Neural-network predictions for possibly hypothetical materials.

With ML-r²SCAN+rVV10 with HSE06 band edges, we obtain for TaS2 (0001)/YScO3 (001), coincidence cell 2 (remark: this method failed a lab check) a barrier height Φ_Bn of 4.9 eV.